ML-r2SCAN+rVV10 with HSE06 band edges gives the Ga(010)–single-layer MoSSe (Se side down) interface (remark: this method failed a lab check) an electron barrier of 0.92 eV.
ML-r2SCAN+rVV10 with HSE06 band edges predicts that the Pd(111)–single-layer GaSe interface (remark: this method failed a lab check) has an electron barrier of 1.23 eV.
ML-r2SCAN+rVV10 with HSE06 band edges predicts that the Cd(10-10)–single-layer MoSSe (Se side down) interface (remark: this method failed a lab check) has an electron barrier of 0.68 eV.
ML-r2SCAN+rVV10 with HSE06 band edges predicts that monolayer HfS2 on NiTe2 (remark: this method failed a lab check) has an electron barrier of 0.28 eV.
ML-r2SCAN+rVV10 with HSE06 band edges gives the NiAl(110)–single-layer MoTe2 interface (remark: this method failed a lab check) an electron barrier of 0.54 eV.
ML-r2SCAN+rVV10 with HSE06 band edges gives the Ru(11-20)–single-layer SnS interface (remark: this method failed a lab check) an electron barrier of 0.65 eV.
ML-r2SCAN+rVV10 with HSE06 band edges gives the Os(10-10)–single-layer antimonene interface (remark: this method failed a lab check) an electron barrier of 1.01 eV.
ML-r2SCAN+rVV10 with HSE06 band edges predicts that the Mo(100)–single-layer antimonene interface (remark: this method failed a lab check) has an electron barrier of 1.09 eV.
ML-r2SCAN+rVV10 with HSE06 band edges gives monolayer SnSe2 on HfN(100) (remark: this method failed a lab check) an electron barrier of 0.00 eV.
ML-r2SCAN+rVV10 with HSE06 band edges gives monolayer antimonene on Pb(110) (remark: this method failed a lab check) an electron barrier of 0.64 eV.
ML-r2SCAN+rVV10 with HSE06 band edges predicts that monolayer SnSe2 on Mg(10-10) (remark: this method failed a lab check) has an electron barrier of 0.04 eV.
ML-r2SCAN+rVV10 with HSE06 band edges predicts that the Ni(100)–single-layer phosphorene interface (remark: this method failed a lab check) has an electron barrier of 0.52 eV.
ML-r2SCAN+rVV10 with HSE06 band edges predicts that the 1T-TaS2–single-layer SnS2 interface (remark: this method failed a lab check) has an electron barrier of 0.36 eV.
ML-r2SCAN+rVV10 with HSE06 band edges predicts that the Td-WTe2–single-layer SnSe2 interface (remark: this method failed a lab check) has an electron barrier of 0.21 eV.
ML-r2SCAN+rVV10 with HSE06 band edges predicts that the Nb2CS2–single-layer MoSe2 interface (remark: this method failed a lab check) has an electron barrier of 1.64 eV.
ML-r2SCAN+rVV10 with HSE06 band edges gives the VN(100)–single-layer PdS2 interface (remark: this method failed a lab check) an electron barrier of 0.43 eV.
ML-r2SCAN+rVV10 with HSE06 band edges predicts that the Ta(111)–single-layer WS2 interface (remark: this method failed a lab check) has an electron barrier of 0.62 eV.
ML-r2SCAN+rVV10 with HSE06 band edges predicts that monolayer PtSe2 on NiTe2 (remark: this method failed a lab check) has an electron barrier of 0.68 eV.
ML-r2SCAN+rVV10 with HSE06 band edges gives the Nb(110)–single-layer α-In2Se3 (octahedral In down) interface (remark: this method failed a lab check) an electron barrier of 0.37 eV.
ML-r2SCAN+rVV10 with HSE06 band edges predicts that the Sn(100)–single-layer antimonene interface (remark: this method failed a lab check) has an electron barrier of 0.74 eV.
ML-r2SCAN+rVV10 with HSE06 band edges gives monolayer MoS2 on Ta(111) (remark: this method failed a lab check) an electron barrier of 0.70 eV.
ML-r2SCAN+rVV10 with HSE06 band edges predicts that the Y(10-10)–single-layer MoSSe (Se side down) interface (remark: this method failed a lab check) has an electron barrier of 0.72 eV.
ML-r2SCAN+rVV10 with HSE06 band edges gives the Td-WTe2–single-layer PdSe2 interface (remark: this method failed a lab check) an electron barrier of 1.09 eV.
ML-r2SCAN+rVV10 with HSE06 band edges predicts that the Sb(01-12)–single-layer SnO interface (remark: this method failed a lab check) has an electron barrier of 1.90 eV.